ML estimates for materials that may not exist (not simulated directly):

At the ML-HSE06 level, Ag₃Ca₂P₃Sr (C2/c, monoclinic) shows an index of refraction (n) of 3.24. At the ML-r2SCAN+rVV10 level, Ag₈H₈I₄S₂Se₁₆ (P1̄, triclinic) shows a predicted minimum direct band gap with spin-orbit coupling of 1.23 eV. According to ML-r2SCAN+rVV10 shifted to the HSE06 gap, CsK2LiS2 (Pnnm) has an Abbe no. of 17.0. At the ML-r2SCAN level, Ba5Y10In4Si2Ge5 (Pmmm) shows an electrical resistivity times electron MFP of 71 ×10⁻¹⁶ Ω m². According to ML-r2SCAN, Nb₅Sb₈Sn₁₂ (P4mm, tetragonal) has a solar absorptance αs (opaque) of 43.6 %. At the ML-r2SCAN level, Bi₃FeIn₁₂ (C2/m, monoclinic) shows a reflectance trough wavelength of 544 nm. At the ML-HSE06 level, S₄Sc₂Sn (Pnma, orthorhombic) shows a magnetic moment of 0.000 Bohr magnetons per atom. At the ML-r2SCAN level, Cu3Ga7 (Im-3m) shows a cohesive energy of the solid of 3.14 eV per atom. At the ML-r2SCAN shifted to the HSE06 gap level, Ca₂O₈Sn₂Ti (C2/m, monoclinic) shows a long-wavelength refractive index of 1.91. According to ML-r2SCAN+rVV10 shifted to the HSE06 gap, Br₆IrLiRb₂ (R3̄, rhombohedral) has a predicted absorption onset relative to the band gap of 0.359 eV. According to ML-r2SCAN+rVV10, Ga₅Ge₃La₆P₁₁Si₃ (Cc, monoclinic) has a transverse wave speed cT of 3.14 km/s. According to ML-r2SCAN, AsHMgO₄ (Pnma, orthorhombic) (for T = 300 K) has a lattice thermal diffusivity αL of 2.13 mm²/s. At the ML-r2SCAN+U level, BaNiSeSO8 (P1) shows a F_vib(50 K) of 80.4 meV per atom. At the ML-r2SCAN level, Pd₈Se₂Te (C2/m, monoclinic) shows a ρλ along the worst axis of 26.4 ×10⁻¹⁶ Ω m². At the ML-r2SCAN+rVV10 level, Ca3Cu2Sn2P4 (P-3m1) shows an imaginary part of the dielectric constant due to interband transitions at 3 eV of 16.5. At the ML-r2SCAN level, Au₃CoTi₈ (P4/mmm, tetragonal) (remark: probably metallic, and in good metals electrons carry most of the heat) shows a glass limit of κ_lat of 0.91 W/(m·K). At the ML-r2SCAN level, Al₃CoMg₃Sn₂ (P6̄2m, hexagonal) shows a reflectivity at the bottom of the spectral dip of 57.2 %. According to ML-r2SCAN, AgTa₂Ti (Ama2, orthorhombic) has a total density of states (TDOS) at EF of 1.05 per eV per atom. At the ML-r2SCAN level, PSSi₂Ta₄ (P6̄m2, hexagonal) shows a density of electronic states at εF of 0.374 per eV per atom. According to ML-r2SCAN+rVV10 with HSE06 band edges, the hexagonal Hf (0001)/cubic BaZrO₃ (110) interface (remark: this method failed a lab check) has a p-type Schottky barrier of 4.40 eV. At the ML-r2SCAN level, AlMgPd₁₄ (P4/mmm, tetragonal) shows an average volume per atom of 14.9 Å³/atom. According to ML-r2SCAN, MgSn₂Y₃ (C2/m, monoclinic) has a T_vis of a 10 nm film of 26.9 %. According to ML-r2SCAN with HSE06 band edges, hydrogen in an interstitial position (Hᵢ) in N₂NiO₂Si₂ (Pbcn, orthorhombic) (at the defect's most favorable μ limit) (remark: further charges may be stable) has a formation energy E_f of the defect with charge +1 for a Fermi level at the top of the valence band of -0.45 eV. At the ML-r2SCAN + SOC level, Ca2LaF7 (P3m1) shows a valence-band spin splitting of 0.31 meV.